ML-DFT-r2SCAN gives tetragonal CaPt2Y (#123) a plasma frequency of 6.1 eV.

ML-r2SCAN+rVV10 gives the (010) face of orthorhombic Ni4O13Sb6 (#38) a surface energy of 0.7 J/m2.

ML-PBEsol + spin-orbit coupling gives tetragonal RhSi3Y (#107) a phonon-limited resistivity at 300 K of 27 μΩ cm.

an ML model of a learned potential predicts that amorphous Si49Sb18Se14S19 (at.%) has a density of 3.5 g/cm³.

ML-r2SCAN+rVV10 gives orthorhombic Cl6Pb4Se (#44) a predicted band gap of 2.5 eV.

ML-DFT-r2SCAN predicts that dilute-limit Y incorporation in body-centered cubic ruthenium metal has a heat of solution from its element of 0.9 eV.

ML-DFT-r2SCAN gives a-ZrO2 with a crystalline V3AlN4 overlayer (remark: a learned potential made the glass; this method failed a lab check) an effective work function of 3.7 eV.

ML-DFT-r2SCAN gives a-Al2O3 with a Ba3Si overlayer (remark: a learned potential made the glass; this method failed a lab check) an effective work function of 3.2 eV.

ML-DFT-r2SCAN gives the (001) face of orthorhombic Mg5YZr4 (#65) a surface energy of 1.0 J/m2.

ML-HSE06 + spin-orbit coupling gives an InAs/Si0.875Ge0.09375Sn0.03125 heterostructure on a (001) GaSb substrate (remark: this method failed a lab check) a hole barrier from the first layer into the second of -0.3 eV.

ML-r2SCAN+rVV10 predicts that 1L-SnO contacted by TaS2 has a unrelaxed work of separation of 0.3 J/m².

ML-DFT-r2SCAN predicts that the Mg_Ho–Ho_Mg double antisite in tetragonal Ga9HoMg2 (#123) (charge: 0) has an energy to exchange two nearby atoms of 0.0 eV.

ML-r2SCAN+U gives monoclinic Fe3Lu3O24P7 (#11) a shear modulus of 45 GPa.

ML-DFT-r2SCAN gives orthorhombic CuFeMg (#74) a predicted band gap of 0.0 eV.

ML-RPBE gives the (010) face of orthorhombic CuMg2Mo (#71) an adsorption energy of O by RPBE of -1.6 eV.

ML-r2SCAN and r2SCAN+rVV10 gives BaLa2Se4 (Pnma) a static dielectric constant of 16.